Surrogate-model predictions

We ran ML-estimated r2SCAN+rVV10 on VRh3(100) [Pm-3m] on top of B6O(01-12) [R-3m] (remark: this method failed a lab check: work of separation) and found that its interface separation energy is 4.32 J m-2. When ZrSi(010) [Cmcm] on top of HgIn(10-14) [R-3m] is calculated with ML-estimated r2SCAN+rVV10, the interface separation energy is 1.48 J m-2. When MgAu(100) [Pm-3m] on top of Nb(110) [Im-3m] is calculated with ML-estimated r2SCAN+rVV10, the interface separation energy is 3.2 J m-2. When P4/nmm Ta2Se(001) on I4/mmm In(001) is calculated with ML-estimated r2SCAN+rVV10, the interface separation energy is 0.56 J m-2. We ran ML-estimated r2SCAN+rVV10 on Fm-3m Al(110) on Im-3 IrAs3(110) (remark: this method failed a lab check: work of separation) and found that its interface separation energy is 2.35 J m-2. When TaMoN(001) [P4/nmm] on top of SiC2N4(100) [Pn-3m] is calculated with ML-estimated r2SCAN+rVV10 (remark: this method failed a lab check: work of separation), the interface separation energy is 1.3 J m-2. When CoSn2(101) [I4/mcm] on top of PtCoO2(01-12) [R-3m] is calculated with ML-estimated r2SCAN+rVV10, the interface separation energy is 1.79 J m-2. We ran ML-estimated r2SCAN+rVV10 on Cr(110) on Mo-ended Mo2B(001) (CuAl2 structure) (remark: this method has passed no lab check, and failed one on pairs that react) and found that its work of interfacial separation per unit area is 4.99 J m-2. When Ti3Al(0001) [P63/mmc] on top of Au(111) [Fm-3m] is calculated with ML-estimated r2SCAN+rVV10, the interface separation energy is 4.08 J m-2. We ran ML-estimated r2SCAN+rVV10 on ScSi(111) [Cmcm] on top of Os(10-11) [P63/mmc] and found that its interface separation energy is 5.16 J m-2. We ran ML-estimated r2SCAN+rVV10 on Mg(0001) on MoO3(100) (molybdite structure) (remark: this method failed a lab check: a work of adhesion's change between two substrates) and found that its work of interfacial separation per unit area is 3.06 J m-2. We ran ML-estimated r2SCAN+rVV10 on Pmmn Cu3Sn(001) on Fm-3m NbN(100) and found that its interface separation energy is 1.34 J m-2. We ran ML-estimated r2SCAN+rVV10 on TiAl(101) [P4/mmm] on top of Mg2Si(111) [Fm-3m] (remark: this method failed a lab check: work of separation) and found that its interface separation energy is 1.49 J m-2. We ran ML-estimated r2SCAN+rVV10 on Rb2Se(110) [Fm-3m] on top of Sr2NBr(10-14) [R-3m] and found that its interface separation energy is 0.39 J m-2. We ran ML-estimated r2SCAN+rVV10 on CuCrO2(1-102) [R-3m] on top of Cu3TaTe4(100) [P-43m] and found that its interface separation energy is 0.72 J m-2. When Im-3m Cr(100) on P4/mmm MnPt(001) is calculated with ML-estimated r2SCAN+rVV10, the interface separation energy is 3.72 J m-2. When Al(110) [Fm-3m] on top of Ru(0001) [P63/mmc] is calculated with ML-estimated r2SCAN+rVV10, the interface separation energy is 3.76 J m-2. When LiTl(111) [Pm-3m] on top of RbO(013) [Immm] is calculated with ML-estimated r2SCAN+rVV10 (remark: this method failed a lab check: work of separation), the interface separation energy is 0.36 J m-2. We ran ML-estimated r2SCAN+rVV10 on I4/mcm Co2B(110) on R-3m Y2C(0001) and found that its interface separation energy is 3.56 J m-2. We ran ML-estimated r2SCAN+rVV10 on V3B2(100) [P4/mbm] on top of Pb2ZrTiO6(110) [I4mm] [perovskite (100)] (remark: this method failed a lab check: work of separation) and found that its interface separation energy is 3.11 J m-2. We ran ML-estimated r2SCAN+rVV10 on BaMgF4(010) [Cmc21] on top of KZnF3(100) [Pm-3m] and found that its interface separation energy is 0.88 J m-2. When Cu(100) [Fm-3m] on top of Ba2CaWO6(001) [I4/m] is calculated with ML-estimated r2SCAN+rVV10 (remark: this method failed a lab check: work of separation), the interface separation energy is 0.97 J m-2. We ran ML-estimated r2SCAN+rVV10 on PtSn2(110) [Fm-3m] on top of V3S(110) [I-42m] and found that its interface separation energy is 2.06 J m-2. When Nb3Pt(110) [Pm-3n] on top of Na2S5(001) [Pnma] is calculated with ML-estimated r2SCAN+rVV10 (remark: this method failed a lab check: work of separation), the interface separation energy is 3.6 J m-2. When Ti2GaC(0001) [P63/mmc] on top of MgPSe3(0001) [R-3] is calculated with ML-estimated r2SCAN+rVV10 (remark: this method failed a lab check: work of separation), the interface separation energy is 3.33 J m-2. We ran ML-estimated r2SCAN+rVV10 on PdCu3(100) [Pm-3m] on top of LaGa2(0001) [P6/mmm] and found that its interface separation energy is 3.14 J m-2. When FeNi3(100) [Pm-3m] on top of Ta2O5(110) [C2/c] is calculated with ML-estimated r2SCAN+rVV10 (remark: this method failed a lab check: work of separation), the interface separation energy is 1.55 J m-2. We ran ML-estimated r2SCAN+rVV10 on Zr(10-10) [P63/mmc] on top of NbB2(0001) [P6/mmm] and found that its interface separation energy is 7.3 J m-2. We ran ML-estimated r2SCAN+rVV10 on La(100) [Fm-3m] on top of YPt3(100) [Pm-3m] and found that its interface separation energy is 4.28 J m-2. We ran ML-estimated r2SCAN+rVV10 on Yb(111) [Fm-3m] on top of ZrO2(101) [P42/nmc] (remark: this method failed a lab check: work of separation) and found that its interface separation energy is 1.52 J m-2. We ran ML-estimated r2SCAN+rVV10 on AlB2(10-12) [P6/mmm] on top of AuI(001) [P42/ncm] (remark: this method failed a lab check: work of separation) and found that its interface separation energy is 0.41 J m-2. When MoN(11-20) [P63mc] on top of Si2N2O(100) [Cmc21] is calculated with ML-estimated r2SCAN+rVV10 (remark: this method failed a lab check: work of separation), the interface separation energy is 3.18 J m-2.